ML estimates for known or invented materials (not calculations).

compound, symmetry, system, theory, remark, result
amorphous B53Hf47 oxide, -, -, ML-r2SCAN, a learned potential made the glass, static dielectric constant 10
rhombohedral InSe (0001) with a cubic K2SnCl6 (110) overlayer, -, -, ML-r2SCAN+rVV10, this method failed a lab check, work of separation 0.1 J/m^2
NbAu2 on InAlP2 (001), -, -, ML-r2SCAN, -, interfacial energy 0.9 J/m^2
monoclinic PuNiCeO6, C2/m, -, ML-r2SCAN+U, -, electron effective mass m* 13 m₀
amorphous Mg0.64Si0.36O0.69N0.44, -, -, an ML model of a learned potential, -, mass density ρm 2.9 g cm⁻³
amorphous Ta91Nb9 oxide, -, -, ML-r2SCAN with HSE06's shift, a learned potential made the glass; this method failed a lab check, estimated Tauc gap 4.5 eV
amorphous La40B45Fe15, -, -, ML-r2SCAN, a learned potential made the glass; the modulus is about 15% above a fully relaxed glass's, E 53 GPa
cubic CdF2 (111) with a tetragonal Y2BiO2 (001) overlayer, -, -, ML-r2SCAN+rVV10, this method failed a lab check, work of separation 2.5 J/m^2
Fe2Au5As3, Immm, (110) surface, ML-r2SCAN, -, work function Φ 4.9 eV
Na2ZnB6CO13, Amm2, -, ML-r2SCAN, -, bulk modulus 83 GPa
amorphous Ga45Zn36Si19 oxide, -, -, ML-r2SCAN, a learned potential made the glass, static dielectric constant 10
rhombohedral zinc nitrate, R-3, -, ML-PBEsol, -, G-modulus 15 GPa
CuLuO2, P63/mmc, (10-10) surface, ML-r2SCAN+U, -, valence band maximum below the vacuum level 5.0 eV
Zr2PdGa3, Cm, -, ML-r2SCAN, -, ωp 3.3 eV
amorphous ZnO-SnO2-In2O3-GeO2 (molar ratio 38:27.9:11.7:22.3), -, -, ML-r2SCAN+rVV10, a learned potential made the glass, E 101 GPa
YCuSnS3, Cmcm, (110) surface, ML-r2SCAN, -, surface energy 0.4 J/m^2
cubic Cu3Pd2Sc4, Pm-3n, -, ML-r2SCAN, -, E_form -0.5 eV/atom
orthorhombic Ni3Sc6P4S2(100) surface, Cmcm, -, ML-r2SCAN+rVV10, -, surface energy 1.5 J/m^2
rhombohedral ZrLa2CaO6, R-3, -, ML-r2SCAN, -, effective hole mass 2.0 m₀
orthorhombic In2RhNi(110) surface, Cmme, -, ML-r2SCAN, -, work function Φ 4.5 eV
amorphous Te65As22S13, -, -, an ML model of a learned potential, -, mass density ρm 5.3 g cm⁻³
monoclinic Hg4MgSr3Cs8As8, C2/m, -, ML-HSE06, -, estimated E_gap 1.2 eV
"tetragonal MnIr (112) on HgCoTe2 (100) [P-4m2] [zincblende (110)], coincidence cell 2", -, -, ML-r2SCAN+rVV10 with HSE06 band edges, this method failed a lab check, n-type SBH 0.4 eV
BaAc4NiS4, Cmcm, "Ac migration by the interstitial mechanism, path: the easiest", ML-r2SCAN on a learned potential's paths, -, migration energy ΔEm 1.0 eV
V2C on 6H-SiC(0001), -, -, ML-r2SCAN with HSE06 band edges, this method failed a lab check, n-type SBH 1.0 eV
Cs6BaMgAl3F22, P21/c, -, ML-HSE06, -, estimated E_gap 1.0 eV
tetragonal Al2P3Ir3Pt5, P4/mmm, "neutral Ir vacancy, Ir-rich growth conditions", ML-r2SCAN, -, E_form 1.1 eV
cubic Rb3O4(311) surface, Fd-3m, -, ML-r2SCAN+rVV10, -, work function Φ 2.8 eV
VNi2Te2 (2L), -, -, ML-r2SCAN+rVV10, this method failed a lab check, work of separation 0.38 J/m^2
amorphous Al0.55B0.45O0.77N0.49, -, -, ML-r2SCAN+rVV10, a learned potential made the glass, material density 2.7 g cm⁻³
"cubic NaF (100) grown on rhombohedral B6O (0001), coincidence cell 2", -, -, ML-r2SCAN+rVV10 with HSE06 band edges, -, VBO (film − the substrate) -2.7 eV
triclinic K3CsCl4O16, P-1, -, ML-HSE06, -, estimated E_gap 7.8 eV